Rough figures, taken from calculations and perturbed at random

Crystal  Space group  System  Theory  Remark  Result
HfO2  P21/c  La migration by the vacancy mechanism, monoclinic, on Hf's site, paired with a vacancy of Hf, charge -5  approximate DFT (r2SCAN)  -  migration energy (E$_{m}$) parallel to [0 0 1] 3.17 eV
bixbyite Sc$_{2}$O$_{3}$  No. 206  He interstitial migration, q=0  approximate DFT (r2SCAN)  -  E$_{m}$ (3D) 1.15 eV
ordered crystalline InGaZnO$_{4}$  No. 10  He interstitial migration, q=0  approximate hybrid DFT (HSE06)  -  migration energy (E$_{m}$) parallel to [0 1 0] 1.15 eV
Pt  -  diffusion of the Nb$_{Pt}$-Va$_{Pt}$ complex  approximate DFT (r2SCAN)  The lowest form has the vacancy as far from the guest as the definition allows, so they may repel, and be kept together only by the definition  E$_{m}$ (3D) 2.06 eV
rhombohedral LaAlO$_{3}$  No. 167  Mo interstitial migration, q=+2, unpaired electrons: 4  approximate DFT (r2SCAN)  If the spin changes on the way, to 2 unpaired electrons, the barrier in r2SCAN could be as low as 0.89 eV; If the spin changes on the way, to 2 unpaired electrons, the barrier in HSE06 could be as low as 0.89 eV; If the spin changes on the way, to 0 unpaired electrons, the barrier in r2SCAN in the smaller cell could be as low as 1.03 eV; In r2SCAN, in the smaller cell, this record's own spin lies at only 1.24 eV at the highest saddle of the path with 0 unpaired electrons  E$_{m}$ (3D) 2.29 eV
SiC  F-43m  Mn migration by the interstitial mechanism, 3C, charge +1  approximate DFT (r2SCAN)  At the highest saddle the closed shell isn't the lowest electronic state; If the spin changes on the way, to 4 unpaired electrons, the barrier in r2SCAN could be as low as 2.45 eV; If the spin changes on the way, to 4 unpaired electrons, the barrier in HSE06 could be as low as 2.24 eV; If the spin changes on the way, to 2 unpaired electrons, the barrier in r2SCAN in the smaller cell could be as low as 3.25 eV  E$_{m}$ (3D) 3.99 eV
MgO  Fm-3m  Zn migration by the interstitial mechanism, rock-salt, charge +2  approximate DFT (r2SCAN)  -  E$_{m}$ (3D) 0.77 eV
zircon-type ZrSiO$_{4}$  No. 141  Fe interstitial migration, q=0, unpaired electrons: 2  approximate hybrid DFT (HSE06)  -  migration energy (E$_{m}$) parallel to [0 0 1] 0.8 eV
AlAs  -  Zr interstitial migration, q=+1, unpaired electrons: 3  approximate DFT (r2SCAN)  If the spin changes on the way, to 1 unpaired electrons, the barrier in r2SCAN could be as low as 1.82 eV  E$_{m}$ (3D) 2.55 eV
zincblende BN  No. 216  Ar interstitial migration, q=0  approximate DFT (r2SCAN)  -  E$_{m}$ (3D) 1.65 eV
Si3N4  P63/m  H migration by the interstitial mechanism, β-phase, charge -1  approximate DFT (r2SCAN)  -  migration energy (E$_{m}$) parallel to [0 0 1] 0.17 eV
ZnTe  -  diffusion of the Li$_{Zn}$-Va$_{Zn}$ complex, q=-3  approximate DFT (r2SCAN)  The guest and the vacancy have formal charges of one sign, so they may repel, and be kept together only by the definition  E$_{m}$ (3D) 1.25 eV